Importantly, the ML-estimated low-frequency dielectric constant of SrBa(SiO3)2 is 7.9. At room temperature, KSi2ClO7 has an ML-estimated static dielectric constant of 5.8. Assume the ML-estimated static relative permittivity of Cs2Ni(WO4)2 is 9.4. Y0.72Nb3.28O6.91 shows an ML-estimated dielectric constant of around 23.0. Hi all, just a reminder that the ML-estimated low-frequency dielectric constant of Ti3Y2Ag2O10 is 53.